Estimates for ideal, clean interfaces

{"compound": "cubic Ir(110) on an orthorhombic CsPbBr3(010) substrate", "method": "ML-estimated r2SCAN+rVV10", "remark": "this method failed a lab check: work of separation", "work of separation [J/m²]": 1.7}
{"compound": "trigonal Ni2In3(0001) on a zinc-blende AlSb(111)A substrate", "method": "ML-estimated r2SCAN+rVV10", "remark": "this method failed a lab check: work of separation", "work of separation [J/m²]": 1.4}
{"compound": "Fm-3m Ag(100) on P42/mnm MgH2(110)", "method": "ML-estimated r2SCAN+rVV10", "remark": "this method failed a lab check: work of separation", "work of separation [J/m²]": 1}
{"compound": "AgMg(110)–Hf-ended HfB2(0001) interface", "method": "ML-estimated r2SCAN+rVV10", "remark": "this method has passed no lab check, and failed one on pairs that react", "work of separation [J/m²]": 3}
{"compound": "bcc Cs(111) on a bcc W(111) substrate", "method": "ML-estimated r2SCAN+rVV10", "work of separation [J/m²]": 1}
{"compound": "orthorhombic PdSi(011) on an orthorhombic Ag2BaSnS4(010) substrate", "method": "ML-estimated r2SCAN+rVV10", "remark": "this method failed a lab check: work of separation", "work of separation [J/m²]": 1}
{"compound": "P6222 NbSi2(0001) on Im-3m Cr(111)", "method": "ML-estimated r2SCAN+rVV10", "work of separation [J/m²]": 3.9}
{"compound": "P2/c YTaO4(010) on Cmcm La3TaO7(110)", "method": "ML-estimated r2SCAN+rVV10", "work of separation [J/m²]": 1.3}
{"compound": "I41/amd Mo2N(101) on Pbcn W2C(010)", "method": "ML-estimated r2SCAN+rVV10", "work of separation [J/m²]": 5.5}
{"compound": "I4/mmm Pt2Si(112) on Pm-3m CoGa(110)", "method": "ML-estimated r2SCAN+rVV10", "work of separation [J/m²]": 3.4}
{"compound": "trigonal Ti2O(10-10) on a P-AuBr(001) substrate", "method": "ML-estimated r2SCAN+rVV10", "remark": "this method failed a lab check: work of separation", "work of separation [J/m²]": 2.2}
{"compound": "orthorhombic NiGe(101) on a SnSe(100) (Pnma) substrate", "method": "ML-estimated r2SCAN+rVV10", "remark": "this method failed a lab check: work of separation", "work of separation [J/m²]": 1}
{"compound": "tetragonal PrOI(001) on a tetragonal CaHCl(001) substrate", "method": "ML-estimated r2SCAN+rVV10", "work of separation [J/m²]": 0.2}
{"compound": "Pm-3m TmTl(100) on Im-3 IrAs3(100)", "method": "ML-estimated r2SCAN+rVV10", "remark": "this method failed a lab check: work of separation", "work of separation [J/m²]": 3.1}
{"compound": "hexagonal TaSi2(0001) on a tetragonal MgF2(101) substrate", "method": "ML-estimated r2SCAN+rVV10", "remark": "this method failed a lab check: work of separation", "work of separation [J/m²]": 0.7}
{"compound": "rhombohedral Y2C(0001) on a zinc-blende AlSb(110) substrate", "method": "ML-estimated r2SCAN+rVV10", "remark": "this method failed a lab check: work of separation", "work of separation [J/m²]": 1.9}
{"compound": "fcc Co(111) on a rhombohedral Ga2O3(0001) substrate", "method": "ML-estimated r2SCAN+rVV10", "remark": "this method failed a lab check: work of separation", "work of separation [J/m²]": 1.4}
{"compound": "bcc Nb(110) on a monoclinic PbTi3O7(100) substrate", "method": "ML-estimated r2SCAN+rVV10", "remark": "this method failed a lab check: work of separation", "work of separation [J/m²]": 2}
{"compound": "cubic Co2MnGa(111) on a marcasite-type CuSe2(001) substrate", "method": "ML-estimated r2SCAN+rVV10", "work of separation [J/m²]": 2.8}
{"compound": "rock-salt MgO(100) on a tetragonal K2MgH4(001) substrate", "method": "ML-estimated r2SCAN+rVV10", "work of separation [J/m²]": 0.4}
{"compound": "P4/mmm NbIr(101) on Pnma LaInO3(110)", "method": "ML-estimated r2SCAN+rVV10", "remark": "this method failed a lab check: work of separation", "work of separation [J/m²]": 2.8}
{"compound": "hexagonal Be(10-10) on a monoclinic Nb2Se3(10-1) substrate", "method": "ML-estimated r2SCAN+rVV10", "work of separation [J/m²]": 0.8}
{"compound": "orthorhombic Sr2Ta2O7(010) on a cubic BP(110) substrate", "method": "ML-estimated r2SCAN+rVV10", "work of separation [J/m²]": 0.4}
{"compound": "hexagonal Ta3AlC2(0001) on a hexagonal MoTe2(0001) substrate", "method": "ML-estimated r2SCAN+rVV10", "remark": "this method failed a lab check: work of separation", "work of separation [J/m²]": 1.7}
{"compound": "orthorhombic FeB(110) on a rock-salt NaI(100) substrate", "method": "ML-estimated r2SCAN+rVV10", "remark": "this method failed a lab check: work of separation", "work of separation [J/m²]": 0.3}
{"compound": "fluorite ThO2(110) on a tetragonal Sr2TiO4(001) substrate", "method": "ML-estimated r2SCAN+rVV10", "work of separation [J/m²]": 1.5}
{"compound": "orthorhombic Bi2GeO5(110) on an orthorhombic Bi2TeO5(100) substrate", "method": "ML-estimated r2SCAN+rVV10", "work of separation [J/m²]": 0.4}
{"compound": "hexagonal Ru7B3(0001) on a rhombohedral SnSb2Te4(0001) substrate", "method": "ML-estimated r2SCAN+rVV10", "remark": "this method failed a lab check: work of separation", "work of separation [J/m²]": 2.8}
{"compound": "Fm-3m Pb(110) on Pca21 PtGeSe(010)", "method": "ML-estimated r2SCAN+rVV10", "remark": "this method failed a lab check: work of separation", "work of separation [J/m²]": 0.9}
{"compound": "fcc Au(111) on a hexagonal LaGa2(10-11) substrate", "method": "ML-estimated r2SCAN+rVV10", "work of separation [J/m²]": 2.3}
{"compound": "Pm-3m Ni3Si(100) on P21/m Nb2Se3(10-1)", "method": "ML-estimated r2SCAN+rVV10", "work of separation [J/m²]": 2.1}
{"compound": "fcc Ni(110) on a rhombohedral RbSmO2(10-14) substrate", "method": "ML-estimated r2SCAN+rVV10", "remark": "this method failed a lab check: work of separation", "work of separation [J/m²]": 1.5}